monolayer SnSe2 on Ru(10-11) by ML-r2SCAN+rVV10 => unrelaxed work of separation 6.02 J/m²
cadmium (10-10)/bismuth telluride monolayer by ML-r2SCAN+rVV10 => unrelaxed work of separation 0.44 J/m²
graphite/bismuth oxyiodide monolayer by ML-r2SCAN+rVV10 => unrelaxed work of separation 0.26 J/m²
Td-MoTe2/MoSi2N4 monolayer by ML-r2SCAN+rVV10 => unrelaxed work of separation 0.27 J/m²
monolayer PbI2 on ZrC(100) by ML-r2SCAN+rVV10 => unrelaxed work of separation 0.30 J/m²
monolayer BiOBr on CoSi2(110) by ML-r2SCAN+rVV10 => unrelaxed work of separation 0.29 J/m²
ruthenium dioxide (110)/WSi2N4 monolayer by ML-r2SCAN+rVV10 => unrelaxed work of separation 0.41 J/m²
Cu3Au (111)/gallium selenide monolayer by ML-r2SCAN+rVV10 => unrelaxed work of separation 0.56 J/m²
graphite/tin selenide monolayer by ML-r2SCAN+rVV10 => unrelaxed work of separation 0.35 J/m²
aluminum (111)/titanium trisulfide monolayer by ML-r2SCAN+rVV10 => unrelaxed work of separation 1.41 J/m²
nickel disilicide (110)/molybdenum diselenide monolayer by ML-r2SCAN+rVV10 => unrelaxed work of separation 0.37 J/m²
monolayer SnSe on ZrSiSe by ML-r2SCAN+rVV10 => unrelaxed work of separation 0.38 J/m²
monolayer HfS2 on Ir(100) by ML-r2SCAN+rVV10 => unrelaxed work of separation 2.03 J/m²
monolayer SnO on TiC(100) by ML-r2SCAN+rVV10 => unrelaxed work of separation 0.77 J/m²
PdBi2/gallium telluride monolayer by ML-r2SCAN+rVV10 => unrelaxed work of separation 0.27 J/m²
tantalum (110)/tin monoxide monolayer by ML-r2SCAN+rVV10 => unrelaxed work of separation 1.74 J/m²